Estimates, from a fitted model

Columns: ML-estimated formation enthalpy [eV atom⁻¹]; ML-estimated volume per atom [Å³/atom]; ML-estimated Debye temperature θ_D [K]; ML-estimated thermal conductivity [W/(m K)]
CFeH2NaO5 | -1.54 10.1 440 3.06
Ge3Pd5 | -0.54 15.0 260 15.7
Co2O3 | -1.27 9.0 620 17.2
Rb2SBr6 | -0.95 32 140 0.65
Nd3Sn6N11 | -0.56 13.8 460 8.4
Co3Al | -0.25 11.7 420 45.9
PSi5 | -0.10 19.4 570 20.4
Rb2CO2 | -1.55 21 210 1.21
ErScO3 | -3.94 12.2 510 2.78
Be2Ga | 0.01 11.0 590 58
Sb11Ru4 | -0.23 23 270 4.68
Sr3Ga2 | -0.38 36 180 2.35
NbN4 | 0.00 11.2 440 18.2
cubic Mn3Cr2(CO4)3 [Ia-3d] | -1.94 10.4 540 3.30